Task: estimate the ML-hybrid DFT (HSE06) result for BaCrF₅ [P2₁2₁2₁, No. 19].
Answer: estimated Eg 5.82 eV

Task: estimate the ML-DFT (r2SCAN) result for Cr and Ge on each other's sites in LaCr2Ge2 [P-3m1] (charge: 0).
Answer: formation energy of a pair of neighbouring anti-site defects 2.46 eV

Task: estimate the ML-r²SCAN+rVV10 result for a neutral missing selenium atom (VSe) in Ba₇Bi₄Se₁₃ [C2/m, No. 12] (Se-rich regime).
Answer: E_f 2.09 eV

Q: What does ML-r²SCAN+rVV10 with HSE06 band edges give for the hexagonal osmium (0001)/rhombohedral cadmium chloride (0001) interface, fit 2 (remark: this method failed a lab check)?
A: The n-type Schottky barrier is 0.76 eV.